Machine-learning estimates, not calculations

1. quartz (silica) (#154), (Zr(Si) + P(O)) complex: estimated DFT-HSE06 binding energy Eb for Fermi level at the valence band maximum (energy released on pairing) 3.37 eV
2. monoclinic ZrO2 (P21/c), Sc on Zr's site next to interstitial Fe: surrogate DFT-HSE06 binding energy Eb for (Sc(Zr)-Fe(i))⁰ formed from Sc(Zr)⁻ + Fe(i)⁺ (energy released on pairing) 0.44 eV
3. C (carbon) (#227), (H(i) + Cu(i)) complex: ML-estimated DFT-HSE06 binding energy Eb for neutral defects (energy released on pairing) 2.52 eV
4. Cu2O (cuprous oxide) (#224), (Be(i) + Mg(Cu)) complex: surrogate DFT-HSE06 binding energy Eb for (Mg(Cu)-Be(i))⁺ formed from Mg(Cu)⁺ + Be(i)⁰ (energy released on pairing) 0.74 eV
5. beta-silicon carbide, (Mn(i) + Cl(C)) complex: ML-DFT-HSE06 binding energy Eb for (Cl(C)-Mn(i))⁰ formed from Cl(C)⁺ + Mn(i)⁰ + e⁻ (energy released on pairing) 1.01 eV
6. HfZrO4 (Pc), interstitial Be next to interstitial Na, an ordered alloy: ML-estimated DFT-HSE06 binding energy Eb for (Be(i)-Na(i))²⁻ formed from Be(i)²⁻ + Na(i)⁰ (energy released on pairing) 0.73 eV
7. molybdenite (molybdenum disulfide) (#194), (C(i) + Hf(Mo)) complex: ML-predicted DFT-HSE06 binding energy Eb for (Hf(Mo)-C(i))⁰ formed from Hf(Mo)⁻ + C(i)⁺ (energy released on pairing) 2.06 eV
8. corundum alumina, interstitial nitrogen diffusion, q=-1: ML-predicted DFT-r2SCAN migration barrier 1.77 eV
9. MgO (Fm-3m), Hf on Mg's site next to Ti on Mg's site: ML-predicted DFT-HSE06 binding energy Eb for (Hf(Mg)-Ti(Mg))²⁺ formed from Hf(Mg)²⁺ + Ti(Mg)⁰ (energy released on pairing) 0.34 eV
10. β-Si3N4 (P63/m), C on N's site next to C on Si's site: estimated DFT-HSE06 binding energy Eb for (C(N)-C(Si))³⁺ formed from C(N)⁺ + C(Si)⁺ + h⁺ (energy released on pairing) 2.27 eV
11. diamond cubic Si (Fd-3m), Ga on Si's site next to P on Si's site: surrogate DFT-HSE06 binding energy Eb for (Ga(Si)-P(Si))⁰ formed from Ga(Si)⁻ + P(Si)⁺ (energy released on pairing) 0.78 eV
12. diamond-cubic germanium, (In(Ge) + Cl(Ge)) complex: surrogate DFT-HSE06 binding energy Eb for neutral defects (energy released on pairing) 1.84 eV